| formula | symmetry | theory | effective mass of holes [m0] |
|---|---|---|---|
| monoclinic Mg10Ni5Sc4O21 | C2/m | ML-r2SCAN+U | 4.8 |
| monoclinic Sr2RuOF6 | Cc | ML-r2SCAN | 11.4 |
| tetragonal Nb2Co2GaSb | I-42d | ML-r2SCAN | 0.96 |
| Ca3VO4 | P1 | ML-r2SCAN+U | 13.5 |
| K2Ti4O9 | C2/m | ML-r2SCAN+U | 10.7 |
| monoclinic CsPaN2 | Cm | ML-r2SCAN+rVV10 | 1.27 |
| orthorhombic RbNa2SeCl | Cmcm | ML-r2SCAN+rVV10 | 1.78 |
| rhombohedral V2LaIO6 | R-3 | ML-r2SCAN | 2.18 |
| rhombohedral ordered Hg0.5Mg0.5I | R3m | ML-r2SCAN+rVV10 | 1.03 |
| triclinic Bi12O16F5 | P-1 | ML-r2SCAN | 10.9 |
| triclinic RhTa7Nb7ReO40 | P1 | ML-r2SCAN | 10.1 |
| triclinic C16H18Cl2N2OBa | P-1 | ML-r2SCAN+rVV10 | 9.3 |
| orthorhombic CsSrGd3I3Cl9 | Pnma | ML-r2SCAN+rVV10 | 2.77 |
| orthorhombic Y6Fe3CuO14 | Cmc21 | ML-r2SCAN | 9.5 |
| orthorhombic Fr2Sn2Cl5F | Amm2 | ML-r2SCAN+rVV10 | 0.278 |
| triclinic C6H8O4 | P-1 | ML-r2SCAN | 5.8 |
| trigonal Cs3SnGe2Cl9 | P-3m1 | ML-r2SCAN+rVV10 | 0.242 |
| MnSbO4 | Imma | ML-r2SCAN+U | 3.6 |
| hexagonal ordered Cs0.5Rb0.25Na0.25Se | P6322 | ML-r2SCAN+rVV10 | 3.2 |
| tetragonal CaMg30NiO32 | P4/mmm | ML-r2SCAN+U | 7.3 |
| phenacite-type LiZnAsO4 | - | ML-r2SCAN+rVV10 | 7.8 |
| Ba5V5F14 | P1 | ML-r2SCAN+U | 8.5 |
| 8H hexagonal perovskite Ba2CrTaO6 | - | ML-r2SCAN+U | 6.6 |
| triclinic Fr2LiNbS4 | P-1 | ML-r2SCAN+rVV10 | 3.00 |
| orthorhombic Fr2KH3 | Immm | ML-r2SCAN+rVV10 | 0.78 |
| monoclinic CsInP2S7 | C2 | ML-r2SCAN+rVV10 | 2.27 |
| Cd4Mo2W2O19 | P1 | ML-r2SCAN+U | 14.2 |
| triclinic Ge7TiO16 | P-1 | ML-r2SCAN | 1.88 |
| orthorhombic Ni3Sr3Cr2N8 | P212121 | ML-r2SCAN | 5.9 |
| triclinic C24H16CuF6O4 | P-1 | ML-r2SCAN+rVV10 | 17.2 |
| NaBeSb | P63/mmc | ML-r2SCAN | 0.35 |
| orthorhombic Cs4Sr4U3VF24 | Imma | ML-r2SCAN+U | 37 |